a film of amorphous Si0.9Al0.1O1.95 on Ga2AsP was studied in ML-r²SCAN with hybrid band edges (remark: a learned potential made the glass; this method failed a lab check), where its electron tunneling barrier equals 3.50 eV.